# Neural-network predictions for known or invented materials (not first-principles results)

When v_Br^{×} in MoTcBr7 in P2_1/m, No. 11 (Br-rich) is calculated with ML-r²SCAN+rVV10, the E_f is 1.91 eV.

We ran ML-r2SCAN on v_O^{×} in Ra2Bi2O5 in P2_1/c, No. 14 (O-rich) and found that its E_f is 3.31 eV.

We ran ML-r2SCAN on v_Ta^{×} in Ti7TaN8 in Fm-3m, No. 225 (Ta-rich) and found that its E_f is 0.99 eV.

When v_Ti^{×} in Hf8Ti25Si15 in I422, No. 97 (Ti-rich) is calculated with ML-r2SCAN, the E_f is 0.37 eV.

When v_N^{×} in Mo15N16 in Cm, No. 8 (N-rich) is calculated with ML-r2SCAN, the E_f is 1.19 eV.

We ran ML-r2SCAN on v_Nd^{×} in Nd2SrGe2 in P4/mbm, No. 127 (Nd-rich) and found that its E_f is 3.17 eV.

When v_Cu^{×} in Ga6Cu17Al7 in Fm-3m, No. 225 (Cu-rich) is calculated with ML-r2SCAN, the E_f is 0.05 eV.

We ran ML-r2SCAN on a neutral Cd vacancy in AuCd in P63/mmc (Cd-rich) and found that its E_f is 0.99 eV.

When v_Pt^{×} in ZrPtSi in Pnma, No. 62 (Pt-rich) is calculated with ML-r2SCAN, the E_f is 3.15 eV.

When v_Ti^{×} in TiAu in Pmma, No. 51 (Ti-rich) is calculated with ML-r2SCAN, the E_f is 1.95 eV.

When a neutral Hf vacancy in Hf2MnCrN4 in Imm2 (Hf-rich) is calculated with ML-r2SCAN, the E_f is 4.33 eV.

We ran ML-r2SCAN on v_Ba^{×} in Ba2NBr in Fd-3m, No. 227 (Ba-rich) and found that its E_f is 3.18 eV.